Estimates for ideal, clean interfaces

Q: What does ML-estimated r2SCAN+rVV10 give for hexagonal TaS2(0001) on top of hexagonal Ho(0001)?
A: The separation work is 3.07 J/m².

Q: What does ML-estimated r2SCAN+rVV10 give for tetragonal NbPd3(101) on top of cubic ZnTe(110) (remark: this method failed a lab check: work of separation)?
A: The separation work is 2.13 J/m².

Task: estimate the ML-estimated r2SCAN+rVV10 result for tetragonal HfH2(101) on top of hexagonal V2GaC(0001).
Answer: separation work 3.54 J/m²

Q: What does ML-estimated r2SCAN+rVV10 give for rhombohedral RbSmSe2(10-14) on top of tetragonal AgGaTe2(110)?
A: The separation work is 0.39 J/m².

Q: What does ML-estimated r2SCAN+rVV10 give for cubic NbIr3(111) on top of cubic ZrRu(111)?
A: The separation work is 4.61 J/m².

Task: estimate the ML-estimated r2SCAN+rVV10 result for tetragonal V8N(100) on top of cubic Ag(100).
Answer: separation work 3.19 J/m²

Q: What does ML-estimated r2SCAN+rVV10 give for cubic HfRu(100) on top of tetragonal MgGeAs2(110) (remark: this method failed a lab check: work of separation)?
A: The separation work is 3.06 J/m².

Task: estimate the ML-estimated r2SCAN+rVV10 result for I4/mcm CuAl2(110) on Fm-3m Ag(100).
Answer: separation work 2.1 J/m²

Task: estimate the ML-estimated r2SCAN+rVV10 result for Pm-3m FeCo(110) on P63/mmc Os(10-10).
Answer: separation work 5 J/m²

Task: estimate the ML-estimated r2SCAN+rVV10 result for monoclinic TaSb2(001) on top of trigonal Ta2N(0001).
Answer: separation work 4.38 J/m²

Q: What does ML-estimated r2SCAN+rVV10 give for tetragonal In(110) on top of hexagonal Zr5Si3(10-10)?
A: The separation work is 2.72 J/m².

Q: What does ML-estimated r2SCAN+rVV10 give for cubic Ir(110) on top of tetragonal TaP(101)?
A: The separation work is 4.92 J/m².

Q: What does ML-estimated r2SCAN+rVV10 give for Rh(001) on top of OsO2(110) (rutile type) (remark: this method has passed no lab check, and failed one on pairs that react)?
A: The ideal work of separation (W_sep) is 2.64 J/m².

Task: estimate the ML-estimated r2SCAN+rVV10 result for Pm-3m MgAu(111) on P4/nmm BiOCl(001) (remark: this method failed a lab check: work of separation).
Answer: separation work 0.61 J/m²

Task: estimate the ML-estimated r2SCAN+rVV10 result for tetragonal Ti5Si4(001) on top of cubic KBr(100) (remark: this method failed a lab check: work of separation).
Answer: separation work 0.88 J/m²

Task: estimate the ML-estimated r2SCAN+rVV10 result for P4/nmm InBi(001) on Pnma TiSi(210).
Answer: separation work 0.93 J/m²

Task: estimate the ML-estimated r2SCAN+rVV10 result for cubic Li(110) on top of hexagonal Ti3Al(0001).
Answer: separation work 1.99 J/m²

Task: estimate the ML-estimated r2SCAN+rVV10 result for tetragonal NbPd3(101) on top of cubic Xe(110) (remark: this method failed a lab check: work of separation).
Answer: separation work 0.37 J/m²

Task: estimate the ML-estimated r2SCAN+rVV10 result for orthorhombic PdGe(011) on top of orthorhombic MoO3(100) (remark: this method failed a lab check: work of separation).
Answer: separation work 0.69 J/m²

Q: What does ML-estimated r2SCAN+rVV10 give for hexagonal Ti3Se4(10-10) on top of tetragonal Nb5Se4(100)?
A: The separation work is 1.56 J/m².

Q: What does ML-estimated r2SCAN+rVV10 give for R3m ZrCl2(0001) on P2/c ZnWO4(110)?
A: The separation work is 0.33 J/m².

Q: What does ML-estimated r2SCAN+rVV10 give for tetragonal Gd2BiO2(001) on top of tetragonal Mo2N(001)?
A: The separation work is 2.67 J/m².

Q: What does ML-estimated r2SCAN+rVV10 give for cubic Fe(100) on top of cubic LaMg2(100)?
A: The separation work is 2.59 J/m².

Q: What does ML-estimated r2SCAN+rVV10 give for monoclinic Ta2Se3(10-1) on top of hexagonal WC(10-10)?
A: The separation work is 0.61 J/m².